Surrogate-model predictions

Q: What does estimated r²SCAN+rVV10 give for cubic NaCl(100) grown on tetragonal Sr4P2O(001)?
A: The work of separation per unit area is 0.4 J/m^2.

Q: What does estimated r²SCAN+rVV10 give for cubic SnTe(111) grown on trigonal La2O3(01-11)?
A: The work of separation per unit area is 0.5 J/m^2.

Q: What does estimated r²SCAN+rVV10 give for orthorhombic SrZnO2(001) grown on orthorhombic Ag5SbS4(010)?
A: The work of separation per unit area is 1 J/m^2.

Q: What does estimated r²SCAN+rVV10 give for rhombohedral BaGeF6(10-10) grown on cubic Rb2TeCl6(100)?
A: The work of separation per unit area is 0.4 J/m^2.

Q: What does estimated r²SCAN+rVV10 give for Fm-3m TiN(100) on R-3m MoB2(01-12)?
A: The work of separation per unit area is 2.8 J/m^2.

Q: What does estimated r²SCAN+rVV10 give for a Ru(0001)/V-terminated A15-structured V3Si(111) stack (remark: this method has passed no lab check, and failed one on pairs that react)?
A: The interface separation energy is 5.2 J/m^2.

Q: What does estimated r²SCAN+rVV10 give for P-4m2 CdZnTe2(100) [zincblende (110)] on P42/mnm CoF2(100)?
A: The work of separation per unit area is 0.6 J/m^2.

Q: What does estimated r²SCAN+rVV10 give for cubic AuZn(100) grown on orthorhombic PbBr2(001) (remark: this method failed a lab check: work of separation)?
A: The work of separation per unit area is 0.6 J/m^2.

Q: What does estimated r²SCAN+rVV10 give for orthorhombic YSi(010) grown on cubic CuCl(111)A (remark: this method failed a lab check: work of separation)?
A: The work of separation per unit area is 1.8 J/m^2.

Task: estimate the estimated r²SCAN+rVV10 result for B2 PrMg(100) grown on NaCl-type ThSe(100).
Answer: work of separation per unit area 1.2 J/m^2

Task: estimate the estimated r²SCAN+rVV10 result for R-3c GaF3(10-14) on F-43m GaSb(110).
Answer: work of separation per unit area 0.7 J/m^2

Task: estimate the estimated r²SCAN+rVV10 result for α-Al(100) grown on cubic Pr2O3(100) (remark: this method failed a lab check: work of separation).
Answer: work of separation per unit area 1.2 J/m^2

Task: estimate the estimated r²SCAN+rVV10 result for cubic MnSe(100) grown on rhombohedral LaAlO3(01-12).
Answer: work of separation per unit area 1.2 J/m^2

Q: What does estimated r²SCAN+rVV10 give for rhombohedral KPrS2(0001) grown on tetragonal MgF2(101)?
A: The work of separation per unit area is 0.2 J/m^2.

Q: What does estimated r²SCAN+rVV10 give for tetragonal ZrO2(001) grown on orthorhombic Ba2ZnSb2(010)?
A: The work of separation per unit area is 0.8 J/m^2.

Task: estimate the estimated r²SCAN+rVV10 result for face-centered cubic Ag(110) grown on tetragonal CdAs2(100) (remark: this method failed a lab check: work of separation).
Answer: work of separation per unit area 1.2 J/m^2

Q: What does estimated r²SCAN+rVV10 give for hexagonal CdS(11-20) grown on cubic MgTe2(100)?
A: The work of separation per unit area is 0.9 J/m^2.

Q: What does estimated r²SCAN+rVV10 give for tetragonal WSi2(001) grown on face-centered cubic Ni(110)?
A: The work of separation per unit area is 4.5 J/m^2.

Q: What does estimated r²SCAN+rVV10 give for Pnma GeSe(001) on Pbca ZnAs(001)?
A: The work of separation per unit area is 0.4 J/m^2.

Q: What does estimated r²SCAN+rVV10 give for orthorhombic MgB7(001) grown on hexagonal AlN(10-10)?
A: The work of separation per unit area is 2.6 J/m^2.

Task: estimate the estimated r²SCAN+rVV10 result for fcc Pt(100) grown on α2-Ti3Al(0001).
Answer: work of separation per unit area 6.2 J/m^2

Q: What does estimated r²SCAN+rVV10 give for cubic LuMg(100) grown on orthorhombic RuP2(101) (remark: this method failed a lab check: work of separation)?
A: The work of separation per unit area is 3.8 J/m^2.

Task: estimate the estimated r²SCAN+rVV10 result for cubic ScAl3(100) grown on β′-TaRu(101).
Answer: work of separation per unit area 3.7 J/m^2

Task: estimate the estimated r²SCAN+rVV10 result for P-43n Ag3PO4(100) on F-43m InP(100).
Answer: work of separation per unit area 1.4 J/m^2